* CoPt(101) with a Cr2AlC(0001) overlayer: ML-r²SCAN+rVV10 (remark: this method failed a lab check) interface separation energy 5.24 J/m²
* hexagonal BaZn15S16 (P6_3mc, hexagonal): ML-r2SCAN predicted bandgap energy 2.58 eV
* Ba2RhPd (P-3m1), (0001) surface: ML-r2SCAN E_vac − EF 2.19 eV
* monoclinic C8H8Br2O (P2_1, monoclinic): ML-r²SCANh (remark: without LO-TO splitting) top zone-centre optical mode 3154 cm⁻¹
* interface of GaAs1−xSbx (x = 0.625) with In0.125Al0.875P0.5625Sb0.4375, coherently strained to (001)-oriented InP: ML-HSE06 with spin–orbit coupling (remark: this method failed a lab check) valence band offset Ev(GaAs0.375Sb0.625) − Ev(In0.125Al0.875P0.5625Sb0.4375) 0.65 eV
* P6/mmm MgB2(10-10) on P21/c ZrO2(110): ML-r²SCAN+rVV10 with HSE06 band edges (remark: this method failed a lab check) ΦBn 1.09 eV
* BaGa2Ge2O8 (P21/c), V on Ga's site: ML-HSE06 (remark: further charges may be stable) (-1/0) charge transition level above the VBM 4.89 eV
* tetragonal Ba2Sr2Nb2V2Ag5Pd5 (P4/mmm, tetragonal): ML-r2SCAN ΔEf -0.26 eV atom⁻¹
* rhombohedral Ba6V3SbO16 (R3m, rhombohedral), neutral oxygen monovacancy, at the O-rich extreme: ML-r2SCAN defect formation enthalpy ΔHf 2.58 eV
* Si3Ge covered by a-Sr0.8In0.2O1.1: ML-r²SCAN with hybrid band edges (remark: a learned potential made the glass; this method failed a lab check) conduction band offset Ec(Sr0.8In0.2O1.1) − Ec(Si3Ge) 0.61 eV
* monoclinic MgHfS3 (C2/m, monoclinic): ML-r²SCAN+rVV10 (remark: without LO-TO splitting) top zone-centre optical mode 372 cm⁻¹
* monoclinic Hf2Fe2CoRhAl2 (P2_1/c, monoclinic), temperature: 300: ML-r2SCAN isotopically pure average lattice thermal conductivity at room temperature (r2SCAN, BTE) 18.4 W m⁻¹ K⁻¹